Surrogate-model predictions

According to ML-predicted HSE06, one Na atom in an interstitial position directly beside Ca at a site normally held by Hf in monoclinic HfO2 (remark: shallow levels aren't counted) has a ε(+1/-1) − E_V of 0.96 eV.